Neural-network predictions for real and hypothetical materials (not simulated directly).

La5Mo2O12 in P1 by ML-r2SCAN+U (remark: without LO-TO splitting) => highest optical phonon frequency at Γ 726 1/cm
Sr5Te4O in I4/mmm by ML-r2SCAN+rVV10 (remark: without LO-TO splitting) => highest optical phonon frequency at Γ 308 1/cm